Within an ML model of a dielectric-dependent hybrid + spin-orbit coupling, the SrZr0.25Ti0.75O3/NaSbO3 interface, coherently strained to (001)-oriented NaNbO3 (remark: this method failed a lab check) is found to have an electron barrier from the first layer into the second of -1.20 eV.